Q: What does ML-r2SCAN with hybrid band edges give for amorphous Al0.5Si0.5O0.39N0.91 on GaN (remark: a learned potential made the glass; this method failed a lab check)?
A: The electron barrier is 2.14 eV.

Task: estimate the ML-r2SCAN with hybrid band edges result for the a-Ta$_{0.9}$Sc$_{0.1}$O$_{2.06}$N$_{0.23}$/germanium interface (remark: a learned potential made the glass; this method failed a lab check).
Answer: electron barrier 1.51 eV

Q: What does ML-r2SCAN with hybrid band edges give for the a-Y$_{2}$O$_{3}$/In$_{2}$AsP interface (remark: a learned potential made the glass; this method failed a lab check)?
A: The electron barrier is 2.64 eV.

Q: What does ML-r2SCAN with hybrid band edges give for amorphous Sc0.8Nd0.2O0.91N0.39 on 4H-SiC (remark: a learned potential made the glass; this method failed a lab check; 4f levels left out)?
A: The electron barrier is 0.01 eV.

Q: What does ML-r2SCAN with hybrid band edges give for the a-Hf$_{0.9}$Mg$_{0.1}$O$_{1.9}$/AlGaAs$_{2}$ interface (remark: a learned potential made the glass; this method failed a lab check)?
A: The electron barrier is 1.38 eV.

Q: What does ML-r2SCAN with hybrid band edges give for the a-Al$_{0.8}$B$_{0.2}$O$_{1.5}$/ML tungsten diselenide interface (remark: a learned potential made the glass; this method failed a lab check)?
A: The electron barrier is 1.57 eV.

Task: estimate the ML-r2SCAN with hybrid band edges result for the a-Si$_{0.6}$B$_{0.4}$O$_{1.54}$N$_{0.17}$/4H-SiC interface (remark: a learned potential made the glass; this method failed a lab check).
Answer: electron barrier 3.33 eV

Task: estimate the ML-r2SCAN with hybrid band edges result for the a-Si$_{0.7}$Hf$_{0.3}$O$_{1.22}$N$_{0.52}$/ML tungsten disulfide interface (remark: a learned potential made the glass; this method failed a lab check).
Answer: electron barrier 1.90 eV